rhombohedral AgAlO2 in R-3m, No. 166, at 300 kelvin
functional: ML-r²SCAN
monoisotopic lattice thermal conductivity: 46 W/m-K